Estimated by a model fitted to DFT

- Cmcm TaB(111) on P63/mmc ZrNi3(10-10): surrogate r2SCAN+rVV10 work of separation 4.67 J/m²
- TiC (100)/YGe₃ (010) stack: surrogate r2SCAN+rVV10 work of separation 2.28 J/m²
- TiRe (110)/TiC (100) stack: surrogate r2SCAN+rVV10 work of separation 4.7 J/m²
- CoGe₂ (110)/Ag₃PO₄ (110) stack: surrogate r2SCAN+rVV10 (remark: this method failed a lab check: work of separation) work of separation 1.77 J/m²
- TiSe₂ (0001)/Cu₂CdSnTe₄ (101) stack: surrogate r2SCAN+rVV10 (remark: this method failed a lab check: work of separation) work of separation 0.27 J/m²
- MoB₂ (101̄4)/HfRu (111) stack: surrogate r2SCAN+rVV10 work of separation 4.14 J/m²
- PbTi₃O₇ (001)/RbLaS₂ (0001) stack: surrogate r2SCAN+rVV10 work of separation 0.38 J/m²
- Au (110)/cubic CdS (111)A stack: surrogate r2SCAN+rVV10 (remark: this method failed a lab check: work of separation) work of separation 1.25 J/m²